{"compound": "melt-quenched amorphous Ge22B25Te23Se30", "method": "ML-r²SCAN with HSE06's shift", "remark": "a learned potential made the glass; this method failed a lab check", "predicted optical band gap E_g from the Tauc plot [eV]": 1.15}
{"compound": "melt-quenched amorphous (SiO2)0.693(Y2O3)0.216(La2O3)0.092", "method": "ML-r²SCAN", "remark": "a learned potential made the glass", "energy of formation (E_form) [eV per atom]": -3.35}
{"compound": "ZnSrBa4", "space_group": "P4/mmm, tetragonal", "method": "ML-r²SCAN", "ΔH_f [eV per atom]": -0.07}
{"compound": "melt-quenched amorphous Si36C23N22H19 (at.%, 2.392 g/cc)", "method": "ML-r²SCAN+rVV10", "remark": "a learned potential made the glass", "tensile modulus [GPa]": 176}